Calculated results with some random noise added

approximate DFT-HSE06 predicts that the Mg–H complex (Mg_{Zn}–Hᵢ) in InGaZnO₄ (indium gallium zinc oxide) (space group P2/m) (alloy with ordered site occupancy) has a binding energy Eb (positive if bound) for Fermi energy at the conduction band edge of -0.11 eV.
approximate DFT-HSE06 predicts that Lu on Hf's site next to Ti on Hf's site in monoclinic HfO2 (space group P21/c) has a binding energy Eb (positive if bound) for Lu_{Hf}× + Ti_{Hf}× -> (Lu_{Hf}-Ti_{Hf})× of 0.33 eV.
approximate DFT-HSE06 gives the Zn–Zn complex (Zn_{In}–Zn_{In}) in zinc blende indium monophosphide (remark: the host may rearrange around Zn_In–Zn_In(0)) a binding energy Eb (positive if bound) for Zn_{In}′ + Zn_{In}′ + 2 h⁺ -> (Zn_{In}-Zn_{In})× of 0.43 eV.
approximate DFT-HSE06 predicts that the vacancy–H complex (V_{Al}–Hᵢ) in θ-aluminum(III) oxide (space group C2/m) (remark: v_Al(-3) may not be converged) has a binding energy Eb (positive if bound) for Fermi energy at mid-gap of 2.81 eV.
approximate DFT-HSE06 gives Si on Al's site next to Te on As's site in zinc-blende AlAs (space group F-43m) a binding energy Eb (positive if bound) for Fermi energy at the conduction band edge of 1.01 eV.
approximate DFT-HSE06 predicts that the Sn–Te complex (Sn_{Si}–Te_{Si}) in diamond cubic elemental silicon has a binding energy Eb (positive if bound) for Sn_{Si}× + Te_{Si}× -> (Sn_{Si}-Te_{Si})× of 0.43 eV.
approximate DFT-HSE06 predicts that the C–S complex (C_{Ge}–S_{Ge}) in diamond-cubic germanium has a binding energy Eb (positive if bound) for Fermi energy at mid-gap of 0.6 eV.
approximate DFT-HSE06 predicts that As on N's site next to Fe on Ga's site in wurtzite GaN (space group P63mc) has a binding energy Eb (positive if bound) for As_{N}• + Fe_{Ga}× + h⁺ -> (As_{N}-Fe_{Ga})•• of 0.57 eV.
approximate DFT-HSE06 gives the Ti–vacancy complex (Ti_{Mg}–V_{Mg}) in rock salt magnesium monoxide a binding energy Eb (positive if bound) for Ti_{Mg}•• + V_{Mg}′′ -> (Ti_{Mg}-V_{Mg})× of 1.82 eV.
approximate DFT-HSE06 predicts that the Ge–vacancy complex (Ge_{Y}–V_{O}) in cubic yttrium sesquioxide has a binding energy Eb (positive if bound) for Ge_{Y}′ + V_{O}× -> (Ge_{Y}-V_{O})′ of 1.1 eV.
approximate DFT-HSE06 gives Cl on O's site next to interstitial H in Cu2O (space group Pn-3m) (remark: the host may rearrange around Cl_O(-1)) a binding energy Eb (positive if bound) for Cl_{O}′ + Hᵢ× -> (Cl_{O}-Hᵢ)′ of 1.39 eV.
approximate DFT-HSE06 predicts that the Zn–F complex (Zn_{In}–Fᵢ) in bixbyite diindium trioxide (space group Ia3̄) (remark: Zn_In–F_i can rearrange into a lower defect; F_i can rearrange into a lower defect) has a binding energy Eb (positive if bound) for Zn_{In}′ + Fᵢ′ -> (Zn_{In}-Fᵢ)′′ of -0.24 eV.
approximate DFT-HSE06 predicts that the Ge–Y complex (Ge_{La}–Y_{La}) in hexagonal lanthanum sesquioxide has a binding energy Eb (positive if bound) for Fermi level at the host's own trapped hole's level of 0.11 eV.
approximate DFT-HSE06 predicts that the F–Ti complex (F_{O}–Ti_{Zr}) in monoclinic zirconium(IV) oxide (space group P2₁/c) has a binding energy Eb (positive if bound) for F_{O}• + Ti_{Zr}′ -> (F_{O}-Ti_{Zr})× of 0.18 eV.
approximate DFT-HSE06 gives the C–F complex (C_{S}–F_{S}) in 2H-moly disulfide a binding energy Eb (positive if bound) for C_{S}× + F_{S}× -> (C_{S}-F_{S})× of 0.76 eV.
approximate DFT-HSE06 gives the Al–C complex (Al_{B}–C_{N}) in hexagonal boron nitride a binding energy Eb (positive if bound) for Al_{B}× + C_{N}• -> (Al_{B}-C_{N})• of 0.59 eV.
approximate DFT-HSE06 predicts that Ca on Ga's site next to Ti on Ga's site in beta-Ga2O3 (space group C2/m) has a binding energy Eb (positive if bound) for Ca_{Ga}′ + Ti_{Ga}• -> (Ca_{Ga}-Ti_{Ga})× of 0.64 eV.
approximate DFT-HSE06 predicts that interstitial F next to interstitial H in CaF2 (space group Fm-3m) (remark: the host may rearrange around F_i(+1)) has a binding energy Eb (positive if bound) for Fermi level at the host's own trapped hole's level of -0.15 eV.
approximate DFT-HSE06 predicts that the O–vacancy complex (O_{C}–V_{C}) in 4H-carborundum has a binding energy Eb (positive if bound) for O_{C}• + V_{C}× -> (O_{C}-V_{C})• of 2.02 eV.
approximate DFT-HSE06 predicts that the Al–F complex (Al_{Zr}–F_{O}) in HfZrO₄ (hafnium zirconate) (space group Pc) (alloy with ordered site occupancy) has a binding energy Eb (positive if bound) for Al_{Zr}′ + F_{O}× -> (Al_{Zr}-F_{O})′ of 0.04 eV.
approximate DFT-HSE06 gives Ge on Si's site next to Mg on Si's site in alpha-quartz SiO2 (space group P3221) (remark: the host may rearrange around Mg_Si(0)) a binding energy Eb (positive if bound) for neutral defects of 0.08 eV.
approximate DFT-HSE06 predicts that C on As's site next to a vacancy of Ga in zinc-blende GaAs (space group F-43m) (remark: C_As–v_Ga(0) can rearrange into a lower defect; the host may rearrange around C_As–v_Ga(0); C_As–v_Ga can rearrange into a lower defect; v_Ga can rearrange into a lower defect) has a binding energy Eb (positive if bound) for neutral defects of 0.17 eV.
approximate DFT-HSE06 predicts that the C–H complex (C_{Si}–Hᵢ) in zinc blende GeSi (alloy with ordered site occupancy) (remark: C_Si–H_i can rearrange into a lower defect; C_Si(0) can rearrange into a lower defect) has a binding energy Eb (positive if bound) for C_{Si}× + Hᵢ× -> (C_{Si}-Hᵢ)× of 1.13 eV.
approximate DFT-HSE06 predicts that the O–S complex (O_{C}–S_{C}) in C (carbon) (space group Fd3̄m) (remark: O_C–S_C(-1) has rearranged away from the named sites) has a binding energy Eb (positive if bound) for O_{C}′ + S_{C}× -> (O_{C}-S_{C})′ of 5.88 eV.
approximate DFT-HSE06 gives the vacancy–H complex (V_{Be}–Hᵢ) in wurtzite beryllium monoxide (space group P6₃mc) a binding energy Eb (positive if bound) for V_{Be}′′ + Hᵢ• -> (V_{Be}-Hᵢ)′ of 4.05 eV.
approximate DFT-HSE06 gives the Ga–Nb complex (Ga_{Ti}–Nb_{Ti}) in rutile titanium(IV) oxide (space group P4₂/mnm) (remark: sensitive to the host's soft mode) a binding energy Eb (positive if bound) for neutral defects of 3.28 eV.
approximate DFT-HSE06 predicts that the Cl–Na complex (Cl_{Te}–Na_{Cd}) in zinc blende cadmium(II) telluride has a binding energy Eb (positive if bound) for Fermi energy at the conduction band edge of 0.75 eV.
approximate DFT-HSE06 predicts that the F–Sr complex (F_{O}–Sr_{La}) in rhombohedral lanthanum aluminium oxide has a binding energy Eb (positive if bound) for F_{O}• + Sr_{La}× -> (F_{O}-Sr_{La})• of 0.42 eV.